## 1L-PdSe2 supported on Zr(0001)
ML-r²SCAN+rVV10 results
unrelaxed work of separation W_sep: 5.6 J/m^2

## 1L-BiOI supported on NbN(100)
ML-r²SCAN+rVV10 results
unrelaxed work of separation W_sep: 0.7 J/m^2

## monolayer MoS2 on Ni(111)
ML-r²SCAN+rVV10 results
unrelaxed work of separation W_sep: 1.5 J/m^2

## 1L-ZrNCl supported on Ir(100)
ML-r²SCAN+rVV10 results
unrelaxed work of separation W_sep: 0.4 J/m^2

## 1L-h-BN supported on MoSi2(110)
ML-r²SCAN+rVV10 results
unrelaxed work of separation W_sep: 0.4 J/m^2

## 1L-MoTe2 supported on Ag(100)
ML-r²SCAN+rVV10 results
unrelaxed work of separation W_sep: 0.8 J/m^2

## 1L-PtTe2 supported on ZrSiTe
ML-r²SCAN+rVV10 results
unrelaxed work of separation W_sep: 0.3 J/m^2

## 1L-SnO supported on HfTe2
ML-r²SCAN+rVV10 results
unrelaxed work of separation W_sep: 0.2 J/m^2

## monolayer BiOI on 1T-TaSe2
ML-r²SCAN+rVV10 results
unrelaxed work of separation W_sep: 0.2 J/m^2

## 1L-HfSe2 supported on Ir(111)
ML-r²SCAN+rVV10 results
unrelaxed work of separation W_sep: 1.1 J/m^2

## 1L-ZrNCl supported on PtTe
ML-r²SCAN+rVV10 results
unrelaxed work of separation W_sep: 0.2 J/m^2

## 1L-h-BN supported on As(0001)
ML-r²SCAN+rVV10 results
unrelaxed work of separation W_sep: 0.2 J/m^2

## monolayer SnO on VN(100)
ML-r²SCAN+rVV10 results
unrelaxed work of separation W_sep: 0.6 J/m^2

## 1L-GeSe supported on CoSi2(111)
ML-r²SCAN+rVV10 results
unrelaxed work of separation W_sep: 1.2 J/m^2

## 1L-MoS2 supported on Sb(01-12)
ML-r²SCAN+rVV10 results
unrelaxed work of separation W_sep: 0.4 J/m^2

## monolayer SnSe2 on Mg(0001)
ML-r²SCAN+rVV10 results
unrelaxed work of separation W_sep: 6.5 J/m^2

## 1L-PtTe2 supported on CuZn(110)
ML-r²SCAN+rVV10 results
unrelaxed work of separation W_sep: 1.0 J/m^2

## 1L-BiOCl supported on graphite
ML-r²SCAN+rVV10 results
unrelaxed work of separation W_sep: 0.2 J/m^2

## 1L-BiOCl supported on Al(110)
ML-r²SCAN+rVV10 results
unrelaxed work of separation W_sep: 0.3 J/m^2

## monolayer antimonene on Ta(111)
ML-r²SCAN+rVV10 results
unrelaxed work of separation W_sep: 5.3 J/m^2

## 1L-ZrS2 supported on TiC(100)
ML-r²SCAN+rVV10 results
unrelaxed work of separation W_sep: 0.6 J/m^2

## 1L-WSSe (Se side down) supported on HfSiS
ML-r²SCAN+rVV10 results
unrelaxed work of separation W_sep: 0.3 J/m^2

## 1L-α-In2Se3 (octahedral In down) supported on Pb(111)
ML-r²SCAN+rVV10 results
unrelaxed work of separation W_sep: 0.5 J/m^2

## 1L-GeS supported on Nb(110)
ML-r²SCAN+rVV10 results
unrelaxed work of separation W_sep: 4.9 J/m^2